These calculated values have been blurred a little, so none is exact

* monoclinic HfO2, Al on the Hf sublattice as a nearest neighbour of Sn occupying one Hf site: approximate HSE06 (remark: the host may rearrange around Al_Hf–Sn_Hf(+1); the host may rearrange around Al_Hf(+1)) association energy for Al_Hf(+1) + Sn_Hf(0) → Al_Hf–Sn_Hf(+1) 0.32 eV
* alpha-Al2O3 (space group R-3c), nearest-neighbour configuration of the Zn_Al substitutional defect and an empty Al lattice site: approximate HSE06 (remark: Zn_Al–v_Al can rearrange into a lower defect; v_Al can rearrange into a lower defect) binding energy (positive if they attract) (Zn_Al(-1) + v_Al(0) → Zn_Al–v_Al(-1)) 0.48 eV
* alpha-GaN, P_N-Si_Ga complex: approximate HSE06 binding energy, neutral complex from neutral partners -0.94 eV
* β-Ga2O3 (space group C2/m), S atom occupying an O site beside Hf on the Ga site: approximate HSE06 neutral-state association energy -0.98 eV
* bixbyite In2O3, nearest-neighbor pair of a Si_In substitution and substitutional Si on the In sublattice: approximate HSE06 binding energy associated with Si_In(+1) + Si_In(+1) → Si_In–Si_In(+2) 0.01 eV
* Hf0.5Zr0.5O2 in hafnia's polar orthorhombic form, with Hf and Zr in alternate (001) planes, Al_Zr-Ga_Hf pair: approximate HSE06 (remark: the host may rearrange around Al_Zr–Ga_Hf(0)) binding energy for all-neutral constituents 1.24 eV
* diamond-cubic Ge, B_Ge-N_Ge pair: approximate HSE06 binding energy of the neutral pair 0.43 eV
* diamond, 1NN complex of C at an interstitial site with Ge at a site normally held by C: approximate HSE06 binding energy of the complex formed via Ge_C(0) + C_i(+1) → Ge_C–C_i(+1) 1.22 eV